These notes report only estimates from a machine-learned model of what the named methods would give, not calculations or measurements. Some random noise has been added.

System: Vac_Si–W_Si in Si-I; functional: ML-estimated HSE06; binding energy E_b (energy cost of separating the pair) for neutral defects: 2.6 eV.
For a vacancy of Te next to Li on Zn's site in ZnTe (F-43m), the ML-estimated HSE06 pair binding energy (energy released on pairing) for neutral pair from neutral constituents is 2.6 eV.
Turning to one Cu atom in an interstitial position at the interface that Si(001) forms with Hf$_{3}$Si$_{2}$ (remark: an idealized interface), the ML-estimated r²SCAN interfacial segregation energy (energy at the preferred interface site, taking the semiconductor interior as zero) amounts to -1.33 eV.
With ML-estimated r²SCAN, the relaxed work of adhesion for the interface between Mo(110) and Pd$_{2}$Si(10-11) (Fe2P type) containing a sheet density of 7.0e14 Si atoms per cm² (remark: not checked against measurements) is about 2.3 J m-2.
The table lists the ML-estimated r²SCAN relaxed work of adhesion for a film of Sn(100) on NbC(001) (rock salt type) with an amount of H equivalent to 1.00 ML at the interface (remark: not checked against measurements) as 0.4 J m-2.
Estimated best-site segregation energy for interstitial N placed at the Li-on-Ge(110) interface (remark: an idealized interface) (ML-estimated r²SCAN): -3.0 eV.
The segregation energy obtained with ML-estimated r²SCAN for an interstitial Sc atom at the junction of a-Sc$_{0.9}$Al$_{0.1}$O$_{1.5}$ and Si(001) (remark: an idealized interface; a learned potential made the glass) is about -3.49 eV.
For a system consisting of LiF(001) (rock salt type) covered first with 1.0e15 atoms/cm² of S and then with Rh(111) (remark: not checked against measurements), the ML-estimated r²SCAN work of adhesion (energy per area to part the interface into relaxed surfaces, leaving the impurity where the energy is lower) is 0.2 J m-2.
For Se occupying one Si site at the interface of Si(111) with an overlayer of Pd (remark: an idealized interface), we find the ML-estimated r²SCAN segregation energy per dopant atom to be -1.83 eV.
For N on O's site next to N on O's site in HfSiO4 (I41/amd), the binding energy (positive if they attract) (between neutral defects) at the ML-estimated HSE06 level of theory is about -0.68 eV.
